Estimated by a model fitted to DFT

Mo2N(100) [I4_1/amd]/HfS3(001) [P2_1/m] junction
functional: surrogate r2SCAN+rVV10
remark: this method failed a lab check: work of separation
work of separation: 1.6 J/m²

Cr3C2(101) [Pnma]/Co2MnGa(110) [Fm-3m] junction
functional: surrogate r2SCAN+rVV10
work of separation: 4.4 J/m²

P42/mnm CrO2(100) on Fm-3m SrCl2(111)
functional: surrogate r2SCAN+rVV10
remark: this method failed a lab check: work of separation
work of separation: 0.7 J/m²

P2O5(100) [Pnma]/B(11-20) [R-3m] junction
functional: surrogate r2SCAN+rVV10
work of separation: 1.2 J/m²

PrH2(111) [Fm-3m]/Ti2O(0001) [P-3m1] junction
functional: surrogate r2SCAN+rVV10
work of separation: 2.4 J/m²

Rh(110) [Fm-3m]/PtIn2(110) [Fm-3m] junction
functional: surrogate r2SCAN+rVV10
work of separation: 3.5 J/m²

P-6m2 WC(10-10) on R-3m TlBiTe2(10-14)
functional: surrogate r2SCAN+rVV10
remark: this method failed a lab check: work of separation
work of separation: 1 J/m²

K(111) [Im-3m]/Rh(100) [Fm-3m] junction
functional: surrogate r2SCAN+rVV10
work of separation: 1.5 J/m²

La(111) [Fm-3m]/LiO(10-12) [P6_3/mmc] junction
functional: surrogate r2SCAN+rVV10
remark: this method failed a lab check: work of separation
work of separation: 8 J/m²

Nb4O5(100) [P4_2/nmc]/W5Si3(110) [I4/mcm] junction
functional: surrogate r2SCAN+rVV10
work of separation: 3.8 J/m²

Cmc21 BaZnF4(110) on Pbcn MgNb2O6(100)
functional: surrogate r2SCAN+rVV10
work of separation: 1.4 J/m²

ZrC(100) [Fm-3m]/SrS(100) [Fm-3m] junction
functional: surrogate r2SCAN+rVV10
remark: this method failed a lab check: work of separation
work of separation: 0.6 J/m²